Surrogate-model predictions

surrogate r²SCAN+rVV10 gives Ni(001) on N-ended TaN(0001) (tungsten carbide structure) (remark: this method has passed no lab check, and failed one on pairs that react) an ideal work of separation (W_sep) of 4.1 J m⁻².